Estimated by a model fitted to DFT

Q: What does ML-estimated r2SCAN+rVV10 give for Im-3m Ta (110) grown on F-43m GaAs (110) (remark: this method failed a lab check: work of separation)?
A: The ideal work of separation (W_sep) is 2.6 J m-2.

Q: What does ML-estimated r2SCAN+rVV10 give for the interface between Ba (110) and Li₂CO₃ (001) (remark: this method failed a lab check: a work of adhesion's change between two substrates)?
A: The separation work is 0.6 J m-2.